* Pm-3m NdHg(100) on Pnma GeSe(100): ML-r2SCAN+rVV10 with HSE06 band edges (remark: this method failed a lab check; 4f levels left out) electron barrier 0.2 eV
* tetragonal Ti₂N(110) deposited on monoclinic HgCdO₂(100): ML-r2SCAN+rVV10 with HSE06 band edges (remark: this method failed a lab check) electron barrier -0.1 eV
* Fm-3m Co2MnSi(111) on P21/m V2O5(001): ML-r2SCAN+rVV10 with HSE06 band edges (remark: this method failed a lab check) electron barrier 0.3 eV
* hexagonal Co(0001) deposited on tetragonal AgAlTe₂(101): ML-r2SCAN+rVV10 with HSE06 band edges (remark: this method failed a lab check) electron barrier 1.1 eV